Estimated by a model fitted to DFT

According to ML-predicted DFT-HSE06, a barium–nitrogen defect pair (Ba$_{\mathrm{Zr}}$–N$_{\mathrm{O}}$) in monoclinic ordered Hf$_{0.5}$Zr$_{0.5}$O$_{2}$ (Pc, monoclinic) (an ordered alloy) (remark: shallow levels aren't counted) has a (−/0) thermodynamic transition level above the valence band edge of 2.21 eV.

According to ML-DFT-HSE06, C on Y's site next to Cl on O's site in cubic Y2O3 (Ia-3) (remark: shallow levels aren't counted) has a (5−/4−) thermodynamic transition level above the valence band edge of 5.56 eV.

At the estimated DFT-HSE06 level, a sulfur–zinc defect pair (S$_{\mathrm{C}}$–Zn$_{\mathrm{C}}$) in 4H-SiC (remark: shallow levels aren't counted) shows a (0/+) thermodynamic transition level above the valence band edge of 1.03 eV.

At the estimated DFT-HSE06 level, a calcium–chlorine defect pair (Ca$_{\mathrm{W}}$–Cl$_{\mathrm{Se}}$) in 2H-WSe$_{2}$ (remark: shallow levels aren't counted) shows a (−/0) thermodynamic transition level above the valence band edge of 0.37 eV.

According to surrogate DFT-HSE06, As on N's site next to Be on Al's site in wurtzite AlN (P63mc) (remark: shallow levels aren't counted) has a (3+/4+) thermodynamic transition level above the valence band edge of 0.25 eV.

According to ML-DFT-HSE06, a gallium–silicon defect pair (Ga$_{\mathrm{S}}$–Si$_{\mathrm{Mo}}$) in molybdenite (MoS$_{2}$) (P6$_{3}$/mmc, hexagonal) (remark: shallow levels aren't counted) has a (0/+) thermodynamic transition level above the valence band edge of 0.07 eV.

According to ML-estimated DFT-HSE06, a molybdenum–titanium defect pair (Mo$_{\mathrm{In}}$–Ti$_{\mathrm{In}}$) in bixbyite In$_{2}$O$_{3}$ (Ia$\bar{3}$, cubic) (remark: shallow levels aren't counted) has a (3+/4+) thermodynamic transition level above the valence band edge of 1.4 eV.

At the surrogate DFT-HSE06 level, an aluminum–barium defect pair (Al$_{\mathrm{Si}}$–Ba$_{\mathrm{Si}}$) in alpha-quartz SiO$_{2}$ (P3$_{2}$21, trigonal) (remark: shallow levels aren't counted) shows a (−/0) thermodynamic transition level above the valence band edge of 2.02 eV.

At the surrogate DFT-HSE06 level, a chlorine–sodium defect pair (Cl$_{\mathrm{O}}$–Na$_{\mathrm{i}}$) in orthorhombic Si$_{2}$N$_{2}$O (Cmc2$_{1}$, orthorhombic) (remark: shallow levels aren't counted) shows a (0/2+) thermodynamic transition level above the valence band edge of 3.54 eV.

At the ML-estimated DFT-HSE06 level, P on Al's site next to Sc on Al's site in θ-Al2O3 (C2/m) (remark: shallow levels aren't counted) shows a (0/2+) thermodynamic transition level above the valence band edge of 4.25 eV.

According to ML-estimated DFT-HSE06, N on O's site next to Ta on Si's site in HfSiO4 (I41/amd) (remark: shallow levels aren't counted) has a (+/2+) thermodynamic transition level above the valence band edge of 1.19 eV.

According to ML-predicted DFT-HSE06, a nitrogen–zirconium defect pair (N$_{\mathrm{S}}$–Zr$_{\mathrm{W}}$) in 2H-WS$_{2}$ (P6$_{3}$/mmc, hexagonal) (remark: shallow levels aren't counted) has a (−/0) thermodynamic transition level above the valence band edge of 0.07 eV.

At the estimated DFT-HSE06 level, F on N's site next to interstitial Li in h-BN (P63/mmc) (remark: shallow levels aren't counted) shows a (2+/3+) thermodynamic transition level above the valence band edge of 1.27 eV.

At the surrogate DFT-HSE06 level, an arsenic-on-gallium antisite defect next to vanadium in an interstitial position in zinc-blende GaAs (remark: shallow levels aren't counted) shows a (0/+) thermodynamic transition level above the valence band edge of 1.12 eV.

At the ML-predicted DFT-HSE06 level, a vacancy of O next to a vacancy of O in monoclinic ZrO2 (P21/c) (remark: shallow levels aren't counted) shows a (3+/4+) thermodynamic transition level above the valence band edge of 3.44 eV.

At the ML-estimated DFT-HSE06 level, a boron–silicon defect pair (B$_{\mathrm{C}}$–Si$_{\mathrm{C}}$) in diamond (C) (remark: shallow levels aren't counted) shows a (−/0) thermodynamic transition level above the valence band edge of 1.66 eV.

According to ML-DFT-HSE06, a beryllium–lithium defect pair (Be$_{\mathrm{Hf}}$–Li$_{\mathrm{i}}$) in m-HfO$_{2}$ (remark: shallow levels aren't counted) has a (−/+) thermodynamic transition level above the valence band edge of 1.14 eV.

At the estimated DFT-HSE06 level, a tantalum–hydrogen defect pair (Ta$_{\mathrm{In}}$–H$_{\mathrm{i}}$) in CuAu-I ordered In$_{0.5}$Ga$_{0.5}$As (P$\bar{4}$m2, tetragonal) (an ordered alloy) (remark: shallow levels aren't counted) shows a (+/2+) thermodynamic transition level above the valence band edge of 0.07 eV.

According to ML-DFT-HSE06, a carbon–magnesium defect pair (C$_{\mathrm{Ca}}$–Mg$_{\mathrm{Ca}}$) in cubic CaF$_{2}$ (Fm$\bar{3}$m, cubic) (remark: shallow levels aren't counted) has a (3−/2−) thermodynamic transition level above the valence band edge of 7.94 eV.

At the ML-DFT-HSE06 level, a tungsten–vacancy defect pair (W$_{\mathrm{B}}$–V$_{\mathrm{As}}$) in c-BAs (remark: shallow levels aren't counted) shows a (−/0) thermodynamic transition level above the valence band edge of 1.52 eV.

At the surrogate DFT-HSE06 level, a lithium–molybdenum defect pair (Li$_{\mathrm{Ga}}$–Mo$_{\mathrm{Ga}}$) in monoclinic Ga$_{2}$O$_{3}$ (remark: shallow levels aren't counted) shows a (0/+) thermodynamic transition level above the valence band edge of 1.95 eV.

At the ML-predicted DFT-HSE06 level, a silver dopant on a silicon site next to vanadium in an interstitial position in zinc-blende Si$_{0.5}$Ge$_{0.5}$ (an ordered alloy) (remark: shallow levels aren't counted) shows a (−/0) thermodynamic transition level above the valence band edge of 0.82 eV.

At the ML-predicted DFT-HSE06 level, a beryllium–molybdenum defect pair (Be$_{\mathrm{La}}$–Mo$_{\mathrm{La}}$) in rhombohedral AlLaO$_{3}$ (R$\bar{3}$c, rhombohedral) (remark: shallow levels aren't counted) shows a (3−/2−) thermodynamic transition level above the valence band edge of 4.98 eV.

At the ML-predicted DFT-HSE06 level, a lanthanum–magnesium defect pair (La$_{\mathrm{Sn}}$–Mg$_{\mathrm{Sn}}$) in α-SnO (P4/nmm, tetragonal) (remark: shallow levels aren't counted) shows a (−/+) thermodynamic transition level above the valence band edge of 0.22 eV.